Estimates, from a fitted model

# ML-estimated modulus of rigidity [GPa]
MgEu2As2 32.6
KPPbO4 21.6
BTi2S 110
WNiYRbO6 62
Tb2Se3 34.3
NiMgGa 40.5
Ti0.62Hf0.38B2 [#191] 258
Ga6As 33.3
La0.9Tb0.1Zn2 21.1
BeHo2O4 68
Nb0.51Ti0.49FeSb 73
Cu4GaLa 35.1
RbSmTe2O6 20.5
FeRuBr5 8.8
SiCo0.6Ru0.4 109
MnBaI6 7.0
Ga2SrAl2O7 42.4
Cr3Ca5F19 [#108] 35.6
C0.8836Ga0.0564Nb 164
NaPr2NCl4 19.9
Fe0.99Ni0.01 [#229] 79
HfNiF6 [R-3] 29.0
C0.885Fe0.0336Co0.0784O0.0018 93
Zr2AlSi 77
Ti2In0.05Sn0.95C 89
Au4CuIn2Mg 25.6
W0.9Mn0.1 149
Mn3AlSi2 [#65] 100
Ba4AgAu0.41Fe0.59O6 35.2
CdSi 27.3
In0.8Ga0.2P 36.8
Ag0.9Ge0.1 [#194] 24.9